Surrogate-model predictions

According to ML-predicted HSE06 hybrid DFT, the K_{Si}–P_{Si} complex in alpha-quartz silicon dioxide in P3221 (remark: shallow levels aren't counted) has a charge-state transition level (0/+) referenced to the VBM of 1.24 eV. At the estimated HSE06 hybrid DFT level, the Te_{O}–Ga_{i} complex in beta-gallia in C2/m shows an E_bind (energy cost of separating the pair) for neutral defects of 0.47 eV. At the ML-HSE06 hybrid DFT level, the Br_{O}–Hf_{i} complex in polar orthorhombic hafnium dioxide in Pca21 (remark: shallow levels aren't counted) shows a charge-state transition level (0/+) under the CBM of 1.2 eV. According to estimated HSE06 hybrid DFT, Ga on Al's site next to W on Al's site in α-Al2O3 in R-3c (remark: shallow levels aren't counted) has a charge-state transition level (3-/2-) referenced to the VBM of 7.67 eV.